Estimates from a network trained on simulations for possibly hypothetical materials (not first-principles results).

SnF$_3$(110)/GaGeTe(0001) heterointerface | ML-r2SCAN+rVV10 with HSE06 band edges | VBO (film relative to the substrate) -3.1 eV